| Compound | Space group | Theory | Valence-band hole effective mass [m_0] |
|---|---|---|---|
| ZnZrF6 | R-3, #148 | ML-r2SCAN+U | 3.11 |
| Ba5Er2Al2ZrO13 | P63/mmc, #194 | ML-r2SCAN meta-GGA | 2.87 |